Estimates from a network trained on simulations for known or invented materials.

With ML-HSE06, we obtain for BaVO2(SeO3)F in C2 an estimated minimum vertical gap between the valence and conduction bands of 4.5 eV.
Calculations on monoclinic Tl₂MnIr₂S₆ in C2/m with ML-r2SCAN yield an estimated minimum vertical gap between the valence and conduction bands of 0.6 eV.